Rough figures, taken from calculations and perturbed at random.

At the approximate r2SCAN level, the solute–vacancy pair binding energy (negative = repulsive) for titanium-vacancy-assisted migration of titanium-site niobium in hcp titanium is 0.05 eV.
The approximate r2SCAN value of the solute–vacancy pair binding energy (negative = repulsive) for copper-vacancy-assisted migration of copper-site titanium in fcc copper is 0.05 eV.
In approximate r2SCAN, the solute–vacancy pair binding energy (negative = repulsive) associated with Cu migration by the vacancy mechanism in Ag (Fm-3m, fcc, on Ag's site, paired with a vacancy of Ag) is about 0.0 eV.
As for tantalum-vacancy-assisted migration of tantalum-site zinc in bcc tantalum, the solute–vacancy pair binding energy (negative = repulsive) with approximate r2SCAN comes out at 0.33 eV.
Estimated solute–vacancy pair binding energy (negative = repulsive) for niobium-vacancy-assisted migration of niobium-site manganese in bcc niobium (approximate r2SCAN): 0.23 eV.
For tantalum-vacancy-assisted migration of tantalum-site tungsten in bcc tantalum, approximate r2SCAN gives the solute–vacancy pair binding energy (negative = repulsive) as 0.14 eV.
Going by approximate r2SCAN, the solute–vacancy pair binding energy (negative = repulsive) for iridium-vacancy-assisted migration of iridium-site niobium in fcc iridium should be -0.2 eV.
According to approximate r2SCAN, the solute–vacancy pair binding energy (negative = repulsive) for gold-vacancy-assisted migration of gold-site cobalt in fcc gold equals -0.10 eV.
The solute–vacancy pair binding energy (negative = repulsive) for aluminum-vacancy-assisted migration of aluminum-site manganese in fcc aluminum, according to approximate r2SCAN, is about -0.02 eV.
With approximate r2SCAN, the solute–vacancy pair binding energy (negative = repulsive) for Co migration by the vacancy mechanism in Rh (Fm-3m, fcc, on Rh's site, paired with a vacancy of Rh) is -0.08 eV.
Evaluating the solute–vacancy pair binding energy (negative = repulsive) for Ag migration by the vacancy mechanism in Ir (Fm-3m, fcc, on Ir's site, paired with a vacancy of Ir) with approximate r2SCAN gives about 0.19 eV.
For niobium-vacancy-assisted migration of niobium-site silver in bcc niobium, the solute–vacancy pair binding energy (negative = repulsive) at the approximate r2SCAN level of theory is 0.23 eV.
The solute–vacancy pair binding energy (negative = repulsive) that approximate r2SCAN assigns to molybdenum-vacancy-assisted migration of molybdenum-site ruthenium in bcc molybdenum is 0.34 eV.
Approximate r2SCAN | nickel-vacancy-assisted migration of nickel-site rhenium in fcc nickel | solute–vacancy pair binding energy (negative = repulsive) | 0.1 eV
